Crystal; Space group; System; Theory; Remark; Result
Rb₃Mn₂PaO₈; C2, No. 5; -; ML-r²SCAN+U; -; bulk modulus B 58 GPa
Bi₂Te₃ monolayer contacted by Pt(100); -; -; ML-r²SCAN+rVV10; -; W_ad (unrelaxed) 2.55 J/m²
MoN(101̄0)/ZnAl₂S₄(110) interface; -; -; ML-r²SCAN+rVV10 with HSE06 band edges; this method failed a lab check; Schottky barrier to the conduction band 0.91 eV
magnesium orthosilicate; R3̄, No. 148; paired Si-on-Mg and Mg-on-Si antisites, charge: 0; ML-r2SCAN meta-GGA; -; antisite pair formation energy (nearby sites) 3.29 eV
TbCuTe₂; P3m1, No. 156; point defect Cr_Cu; ML-DD-RSH-CAM; "further charges may be stable; 4f levels left out"; (0/-) thermodynamic transition level above the valence band edge 1.06 eV
Ag₂Au₅Ga; Pbam, No. 55; -; ML-r2SCAN meta-GGA; -; Drude plasma frequency 6.58 eV
amorphous Zn69Ag31 oxide; -; -; ML-r2SCAN meta-GGA; a learned potential made the glass; DC dielectric constant 14.2
LaAt₃; Cmcm, No. 63; -; ML-r²SCAN+rVV10; -; effective mass of a hole (m*_h) 0.76 m0
WO₃-Ta₂O₅-BaO-TiO₂ glass (25.3 mol% BaO, 17.2 mol% TiO₂ and 14.9 mol% Ta₂O₅, balance WO₃); -; -; ML-r²SCAN with HSE06's shift; "a learned potential made the glass; this method failed a lab check"; predicted Tauc gap 4.31 eV
In₀.₀₆₂₅Al₀.₀₆₂₅Ga₀.₈₇₅As–Ga₀.₆₈₇₅Al₀.₃₁₂₅P heterointerface, coherently strained to (001)-oriented GaAs; -; -; ML-HSE06 with spin–orbit coupling; this method failed a lab check; ΔE_v (In₀.₀₆₂₅Al₀.₀₆₂₅Ga₀.₈₇₅As relative to Al₀.₃₁₂₅Ga₀.₆₈₇₅P) 0.47 eV
Te(101̄0) on a Pt₃Ge(101) substrate; -; -; ML-r²SCAN+rVV10; this method failed a lab check; work per unit area to separate the interface into two free surfaces 1.49 J/m²
Cd(C₄H₃O₂N₂)Cl·H₂O; P2₁/c, No. 14; point defect Vac_H×, under hydrogen-rich conditions; ML-r²SCAN+rVV10; -; defect formation energy 2.55 eV
YScO₃–BiY₀.₅Ga₀.₅O₃ heterointerface, coherently strained to (001)-oriented SrTiO₃; -; -; an ML model of a dielectric-dependent hybrid with spin–orbit coupling; this method failed a lab check; ΔE_c (BiGa₀.₅Y₀.₅O₃ relative to YScO₃) -2.33 eV
Tl(0001) coating on Zr-terminated orthorhombic perovskite-structured CaZrO₃(010); -; -; ML-r²SCAN+rVV10; this method failed a lab check; reversible work per unit area to separate the interface into two free surfaces 0.61 J/m²
MgBeGeO4; Pnma; neutral O vacancy, O-rich; ML-HSE06 hybrid DFT; -; defect formation energy 4.32 eV
Rb₄CdSb₂; R3̄m, No. 166; -; ML-r²SCAN+rVV10; -; electron effective mass 0.252 m0